Predictions of a model fitted to DFT for possibly hypothetical materials.

Ni₃Ge₂BO₈ (space group P2₁) / ML-r²SCAN / estimated energy band gap: 0.62 eV
Pd(001)/Ca-terminated CaZrO₃(010) / ML-r²SCAN+rVV10 (remark: this method failed a lab check) / work of interfacial separation per unit area: 1.33 J/m^2
IrZnIn intermetallic (space group Pmmm) / ML-r²SCAN / modulus of rigidity (G): 60 GPa
magnesium indium telluride (Mg₅InTe₆) (space group R-3m), (10-11) surface / ML-RPBE / nitrogen adsorption energy calculated with the RPBE functional: 1.31 eV
strontium silver nickel fluoride (SrAg₂NiF₆) (space group P2₁/c), (11-1) surface, from the bulk band edges / ML-r²SCAN+U / ionization energy: 6.12 eV
amorphous SiO2/HfO2 with an oxide layer of 50% Ce and 50% W, at 10.9×10¹⁴ cations/cm² / ML-r²SCAN (remark: a learned potential made the glass; this method failed a lab check; the HfO2 is largely crystalline) / gate threshold voltage shift: -0.474 V
YZn₁₂ on diamond(100) / ML-r²SCAN with HSE06 band edges (remark: this method failed a lab check) / n-type SBH: 4.58 eV
zinc indate (space group Fd-3m), O-site Cl / ML-HSE (remark: further charges may be stable) / charge-state transition level (+1/0) referenced to the VBM: 2.92 eV
Mg3Ta4Ge4 (space group Immm) / ML-r²SCAN / estimated energy band gap: 0.00 eV
HfAl3 on c-BN(110) / ML-r²SCAN / interfacial energy: 3.26 J/m^2
Ge₈Co₂Si (space group C2/m), interchange of one Co atom and one Ge atom, charge: 0 / ML-r²SCAN / energy cost of swapping two nearby atoms: 2.31 eV
a-Si₁₂B₅₃N₃₅ (density 2.515 g/cm³) / ML-r²SCAN+rVV10 (remark: a learned potential made the glass) / Young's modulus: 237 GPa
SrLa₃Mn₁₅Ir₅ intermetallic (space group P6/mmm), neutral vacant Sr site, Sr-rich regime / ML-r²SCAN / defect formation enthalpy ΔH_f: 2.57 eV
MgCd3Te4 (space group I-42m), Al on Mg's site / ML-HSE (remark: further charges may be stable) / charge-state transition level (+1/0) referenced to the VBM: 2.01 eV
HfSi on GaN(0001) / ML-r²SCAN / interfacial energy: 0.38 J/m^2
Ni2Rh2O5 (space group C2/c) / ML-r²SCAN+U / estimated energy band gap: 1.17 eV
In₀.₃₁₂₅Ga₀.₆₈₇₅N/In₀.₁₂₅Al₀.₇₅Ga₀.₁₂₅N interface, coherently strained to (0001)-oriented ZnO / ML-HSE06 + spin-orbit coupling (remark: this method failed a lab check) / valence band lineup (first layer measured from the second layer): 0.61 eV
CaPtZn intermetallic (space group P-62m) / ML-r²SCAN / E_form: -0.82 eV atom⁻¹
Ca₂TaPd₉ intermetallic (space group P4/mmm), (112) surface / ML-r²SCAN / E_vac − E_F: 3.98 eV
Fe₅₄Co₂₆B₂₀ metallic glass / ML-r²SCAN (remark: a learned potential made the glass) / density ρ: 7.66 g/cc
CsNa2Cl3·2H2O (space group C2/c) / ML-r²SCAN / modulus of rigidity (G): 9.5 GPa
copper aluminum tantalum nitride (CuAl₂TaN₄) (space group P-3m1) / ML-HSE / estimated energy band gap: 1.13 eV
NaLiCdTeAs₂ (space group P-1) / ML-r²SCAN+rVV10 / effective mass of holes: 0.64 m_0
magnesium chromium tungsten oxide (Mg₂CrWO₆) (space group P2₁/c), interchange of one W atom and one Cr atom, charge: 0 / ML-r²SCAN / energy cost of swapping two nearby atoms: 0.72 eV
amorphous 29.1Al₂O₃·42.5SrO·21.3Sc₂O₃·7.1Y₂O₃ / ML-r²SCAN with HSE06's shift (remark: a learned potential made the glass; this method failed a lab check) / estimated Tauc gap energy E_T: 5.47 eV
a-Si₀.₅₈Mg₀.₂₅Sr₀.₁₇O₀.₈₇₄N₀.₄₇₁ / an ML model of a learned potential / density ρ: 3.13 g/cc
amorphous C50Si50 at 2.686 g/cm³ / ML-r²SCAN+rVV10 (remark: a learned potential made the glass) / ΔE_form: 0.21 eV atom⁻¹
Li2B2S5 (space group Cmcm) / ML-r²SCAN / m_e*: 1.74 m_0
silicon monoarsenide (space group C2/m), As-site Ge, in the growth environment that most promotes this defect / ML-r²SCAN+rVV10 with HSE06 band edges (remark: further charges may be stable) / formation energy ΔE_f with the Fermi level at the center of the bandgap: 0.62 eV
amorphous Sb16As3Te81 / ML-r²SCAN with HSE06's shift (remark: a learned potential made the glass; this method failed a lab check) / estimated Tauc gap energy E_T: 0.49 eV
β-Al₀.₇₅In₀.₂₅GaO₃/β-Al₁.₅In₀.₂₅Ga₀.₂₅O₃ interface, coherently strained to (001)-oriented β-AlIn₀.₂₅Ga₀.₇₅O₃ / an ML model of a dielectric-dependent hybrid + spin-orbit coupling (remark: this method failed a lab check) / valence band lineup (first layer measured from the second layer): 0.27 eV
Co₃Mn gate on SiO₂ / ML-r²SCAN (remark: a learned potential made the glass; this method failed a lab check) / effective work function: 4.21 eV